According to ML-r2SCAN with HSE06 band edges, Ta5Si3 on diamond(110) (remark: this method failed a lab check) has an electron barrier of 4.40 eV. According to ML-r2SCAN with HSE06 band edges, Er on top of β-Ga2O3(001) (remark: this method failed a lab check; 4f levels left out) has an electron barrier of -0.05 eV.